Estimates from a network trained on simulations (not simulated directly).

According to ML-r²SCAN, Sr<sub>2</sub>Ni<sub>3</sub>Ge<sub>2</sub> (Pmma, #51) has a bulk elastic modulus of 70 GPa.
According to ML-r²SCAN, Sc<sub>3</sub>CoC<sub>4</sub>/ZnSe(110) has an interfacial energy σ of -0.71 J m-2.
At the ML-r2SCAN+rVV10 level, bilayer Ca2Al2Se5 (remark: this method failed a lab check) shows a work of adhesion of 0.238 J m-2.
According to ML-HSE, SrLa<sub>2</sub>CdS<sub>3</sub>O (R-3m, #166) has a predicted VBM–CBM gap of 0.61 eV.
According to ML-r2SCAN with HSE06 band edges, Zr<sub>2</sub>Si/β-Ga<sub>2</sub>O<sub>3</sub>(001) (remark: this method failed a lab check) has an n-type Schottky barrier height of -0.05 eV.
According to ML-r2SCAN+rVV10 with HSE06 band edges, Sc<sub>2</sub>Te<sub>3</sub>(001) contacted by Au(110) (remark: this method failed a lab check) has an n-type Schottky barrier height of 0.24 eV.
At the ML-r2SCAN with HSE06 band edges level, HfRh on H-terminated diamond(111) (remark: this method failed a lab check) shows an n-type Schottky barrier height of 4.37 eV.
At the ML-r2SCAN with hybrid band edges level, a-Ti<sub>0.6</sub>Sn<sub>0.4</sub>O<sub>2</sub> on top of SiGe (remark: a learned potential made the glass; this method failed a lab check) shows a conduction band offset (Ti<sub>0.6</sub>Sn<sub>0.4</sub>O<sub>2</sub> relative to SiGe) of 0.39 eV.
According to ML-r2SCAN+rVV10, C17H18N2OS (P-1) has a hole mass of 9.5 mₑ.
According to ML-HSE, CsTl2Mn3Cl9 (R-3m) has a predicted VBM–CBM gap of 4.85 eV.
At the ML-r²SCAN level, a neutral Te vacancy in NiTe (P63/mmc) (Te-rich) shows an energy of formation of 1.72 eV.
At the ML-r2SCAN+rVV10 level, CuZn(110) on GeO2(101) (rutile structure) (remark: this method failed a lab check) shows an interfacial work of separation of 1.39 J m-2.
According to ML-r²SCAN, Ru3Ta on amorphous SiO2 (remark: a learned potential made the glass; this method failed a lab check) has an effective workfunction Φ<sub>eff</sub> of 4.23 eV.
At the ML-r²SCAN level, the (041) face of Dy<sub>3</sub>Cu<sub>2</sub>Ni<sub>3</sub> (Cmcm, #63) shows a work function Φ of 3.02 eV.
At the ML-r2SCAN+rVV10 level, C<sub>16</sub>H<sub>14</sub>N<sub>2</sub>OS<sub>2</sub> (P1, #1) shows a hole mass of 8.7 mₑ.
According to ML-HSE, GeAsSb (C2/m, #12) has a predicted VBM–CBM gap of 0.21 eV.
According to ML-r2SCAN+rVV10 with HSE06 band edges, CuAlTe<sub>2</sub>(110) contacted by Cu(111) (remark: this method failed a lab check) has an n-type Schottky barrier height of 1.22 eV.
According to an ML model of a learned potential, amorphous As36Te64 has a volumetric mass density of 5.50 g/cm^3.
According to ML-r²SCAN, the (20-1) face of KLa<sub>5</sub>Th<sub>2</sub>O<sub>2</sub> (C2/m, #12) has a work function Φ of 2.75 eV.
According to ML-r²SCAN, Be<sub>2</sub>SnAs<sub>6</sub> (C2/m, #12) has a modulus of rigidity (G) of 31.0 GPa.
At the ML-r²SCAN level, Lu2PdSe4 (Pnma) shows an electronic part of the relative permittivity at the r²SCAN level of 9.5.
According to ML-r²SCAN, TiRhP (Pnma) (remark: without LO-TO splitting) has an ω<sub>max</sub>(Γ) of 416 cm⁻¹.
According to ML-HSE06 with spin–orbit coupling, ZnS/AlPSb (6.25% Sb), (001) orientation, at the in-plane lattice constant of GaAs (remark: this method failed a lab check) has a barrier height for holes going from ZnS to AlP<sub>0.9375</sub>Sb<sub>0.0625</sub> of -0.85 eV.
According to ML-r²SCAN, the dilute limit of Nb doping in aluminum (Al) has a dissolution energy from the elemental solute of -1.10 eV.
According to ML-r2SCAN+D3, Te<sub>49</sub>As<sub>32</sub>Si<sub>19</sub> glass (remark: a learned potential made the glass) has an energy of formation (E<sub>form</sub>) of 0.07 eV per atom.
According to ML-HSE, the (312) face of chalcopyrite copper indium telluride (from the bulk band edges) has an ionization energy of 5.08 eV.
According to ML-r2SCAN with HSE06's shift, Se<sub>34</sub>Sb<sub>30</sub>In<sub>27</sub>Ge<sub>9</sub> glass (remark: a learned potential made the glass; this method failed a lab check) has a predicted Tauc-plot optical bandgap of 0.34 eV.
At the ML-r²SCAN level, HgBe<sub>3</sub>Se<sub>4</sub> (R3m, #160) shows an electronic part of the relative permittivity at the r²SCAN level of 6.67.
According to ML-r2SCAN+rVV10, ScAl<sub>3</sub>(111) on top of Ti<sub>9</sub>Se<sub>2</sub>(010) (remark: this method failed a lab check) has an interfacial work of separation of 2.14 J m-2.
At the ML-G0W0 with spin-orbit coupling level, Li<sub>6</sub>CdCu<sub>2</sub>Si<sub>3</sub>O<sub>12</sub> (I-4m2, #119) shows a predicted VBM–CBM gap of 4.08 eV.
According to ML-HSE06 with spin–orbit coupling, In<sub>0.5</sub>Al<sub>0.1875</sub>Ga<sub>0.3125</sub>As/InAlP (12.5% In), (001) orientation, at the in-plane lattice constant of GaAs (remark: this method failed a lab check) has a barrier height for electrons going from In<sub>0.5</sub>Al<sub>0.1875</sub>Ga<sub>0.3125</sub>As to In<sub>0.125</sub>Al<sub>0.875</sub>P of 0.02 eV.
At the ML-r²SCAN level, Zr5Ge3 (P63/mcm) shows a mean linear CTE at room temperature of 7.8 ppm/K.